Machine-learning estimates, not calculations

## monoclinic HfO2, Lu_Hf-Fe_i complex
estimated HSE06 results
energy released by the reaction Lu_Hf(-1) + Fe_i(+1) → Lu_Hf–Fe_i(0): 0.4 eV